Machine-learning estimates, not calculations

formula	theory	remark	result
Y₂C(0001)/Na(110) junction	estimated r2SCAN+rVV10	-	work per unit area to separate the interface into two free surfaces 0.96 J/m²
hexagonal Co(101̄0)/Ba₂NF(101̄4) junction	estimated r2SCAN+rVV10	this method failed a lab check: work of separation	work per unit area to separate the interface into two free surfaces 2.07 J/m²
interface between Ti(0001) and Mo-terminated CuAl2-type Mo₂B(001)	estimated r2SCAN+rVV10	this method has passed no lab check, and failed one on pairs that react	reversible work per unit area to separate the interface into two free surfaces 5.19 J/m²
Hf₅Te₄(110)/TiC(100) junction	estimated r2SCAN+rVV10	-	work per unit area to separate the interface into two free surfaces 1.36 J/m²